Surrogate-model predictions for materials that may not exist (not calculations)

According to ML-r2SCAN, a Co2PtSb(111) slab [No. 225] has an electron work function of 4.72 eV.
At the ML-r2SCAN level, a TiVMoZn(110) slab [No. 99] shows an electron work function of 4.53 eV.
According to ML-r2SCAN, a Ti3ON(0001) slab [No. 148] has an electron work function of 4.43 eV.
According to ML-r2SCAN, a Nd2In2GaSi2Au3(101) slab [No. 6] has an electron work function of 3.75 eV.
At the ML-r2SCAN level, a Mg4V3Cu2Pd9Pt18(10-10) slab [No. 194] shows an electron work function of 4.88 eV.
According to ML-r2SCAN, a ZnSiBi2(110) slab [No. 122] has an electron work function of 4.29 eV.
At the ML-LDA level, a ScP2(111) slab [No. 70] shows an electron work function of 4.71 eV.
According to ML-r2SCAN, a Sc3SnN(310) slab [No. 221] has an electron work function of 3.08 eV.
According to ML-r2SCAN, a LiCu4O5(201) slab [No. 12] has an electron work function of 5.56 eV.
At the ML-PBEsol level, a Ca6RhPt(201) slab [No. 200] shows an electron work function of 2.86 eV.
According to ML-r2SCAN, a TaW(104) slab [No. 123] has an electron work function of 4.76 eV.
According to ML-r2SCAN, the (101) surface of PtTi4Mn2 [I4/mmm] has an electron work function of 3.61 eV.
At the ML-r2SCAN level, a NbZnAl2(101) slab [No. 139] shows an electron work function of 4.39 eV.
According to ML-r2SCAN, a WMo2C2S2(01-12) slab [No. 166] has an electron work function of 5.03 eV.
According to ML-r2SCAN, a Ca2Ru2C3(11-2) slab [No. 14] has an electron work function of 3.44 eV.
At the ML-r²SCAN+rVV10 level, a Ga2Sn5N2(311) slab [No. 12] shows an electron work function of 4.25 eV.